# Output of a DFT surrogate for known or invented materials (not simulated directly)

Formula & Symmetry & Case & Functional & Remark & Result \\
\hline
WMgCa2O6 & P2_1/c & at 300 K & ML-DFT-r2SCAN & - & monoisotopic lattice thermal conductivity 5.2 W/mK \\
(10-10)-oriented AlCd2KTe4 surface & P3_121 & - & ML-DFT-r2SCAN & - & ionisation energy 4.93 eV \\
amorphous Ge40Si8Sb6Se36Te10 & - & - & ML-r²SCAN+D3 & a learned potential made the glass & energy of formation -0.08 eV per atom \\
AlCuO2 & P6_3/mmc & Rh atom occupying a Cu lattice site (Rh_Cu) & ML-r²SCAN with HSE06 band edges & further charges may be stable & acceptor ionization energy (0/-) 2.64 eV \\
(103)-oriented Nb4Sr2O3 surface & P4_12_12 & - & ML-r²SCAN+D4 & - & specific surface energy 1.41 J m-2 \\
BaMgTe2 & P-4m2 & (100) surface, from the bulk band edges & ML-DFT-HSE06 & - & ionisation energy 5.30 eV \\
VTaN4 & Immm & - & ML-DFT-r2SCAN & - & ΔHf -0.76 eV per atom \\
(001)-oriented Al2Mg9Ba surface & I4_1/amd & - & ML-DFT (LDA) & - & electron work function 3.55 eV \\
Fe2Sc4O9 & P-3c1 & Sc monovacancy (V_Sc) & ML-DFT-HSE06 & further charges may be stable & acceptor ionization energy (0/-) 1.23 eV \\
bilayer TaFeTe4 & - & - & ML-r²SCAN+rVV10 & this method failed a lab check & work of separation W_sep 0.360 J m-2 \\
MgK6Br8 & Fm-3m & - & ML-DFT-r2SCAN & - & r2SCAN-calculated ε_inf 2.42 \\
TcRuSi & Pnma & - & ML-DFT-r2SCAN & - & K0 275 GPa \\
monolayer PtTe2 on Pd(111) & - & - & ML-r²SCAN+rVV10 with HSE06 band edges & this method failed a lab check & n-type Schottky barrier height 1.03 eV \\
Cs2RbSCl & Cmcm & - & ML-DFT-r2SCAN & - & valence-band hole effective mass 3.7 m_0 \\
NaSbO3/PbZrO3 on a (001) SrSnO3 substrate & - & - & an ML model of a dielectric-dependent hybrid + SOC & this method failed a lab check & Ev(NaSbO3) - Ev(PbZrO3) -1.35 eV \\
Zr5Na5Rb5Se9S6 & Cmcm & - & ML-r²SCAN+rVV10 & - & predicted band gap 1.42 eV \\